Estimates, from a fitted model

Columns: ML-estimated band gap [eV]; ML-estimated bulk modulus [GPa]
Gd3InCuSe5.6S1.4: 1.76 59
Sr₀.₉La₀.₁SnO₃: 4.48 163
SmZn2Cu2C8N9: 4.00 40.3
Rb₄Ge₅O₁₂: 4.78 48.2
Tl2SiTe3: 0.85 19.5
Na₂TiO₃ (C2/c, no. 15): 4.14 65
FeMn₁.₈₄₃Cu₀.₀₅₇O₄: 1.67 157
GaAs₀.₇₃Bi₀.₂₇: 0.44 70
Rb₄Hf₃Se₁₄: 1.92 22.7
Ba9Ga6Sn4Se12S14: 2.38 35.3
Al₀.₈₂Ga₁.₁₈O₃ (R-3c, no. 167): 6.34 230
Mg2SmGaTe5: 1.16 36.0
AlP₀.₁₅N₀.₈₅ (P6₃mc, no. 186): 4.69 172
Si(SeO3)2: 5.75 39.0
PbSe0.8O0.2: 0.39 53
ScCoF₆: 3.75 14.7
Ge₀.₉₅Si₀.₀₅Se₂: 2.31 20.5
NiI₀.₃Br₁.₇ (R-3m, no. 166): 2.55 19.8
RbCuPtF₅: 2.56 32.5
Cm ZnAg2SnSe3S: 1.39 48.1
HoTmS₂O: 3.00 99
F₈Ta₃: 1.56 67
BeLi₂Sn (I-42d, no. 122): 0.75 44.7
BiPS₀.₀₃O₃.₉₇: 3.97 76
Cr₀.₈Mo₀.₂PbO₄: 2.33 53
Ba₂YGaS₄.₉₅Se₀.₀₅: 3.07 50
Mn₀.₈Mg₀.₂P₄: 0.50 101
LiFeP₀.₉As₀.₁: 0.28 65
Ba3GeO0.98S0.02: 0.55 43.3
As₀.₈P₁.₂Se₃: 2.06 17.1
Li₀.₇Na₀.₃GaTe₂: 1.73 27.8
NaNb2Zr0.02P0.98S10: 1.74 22.7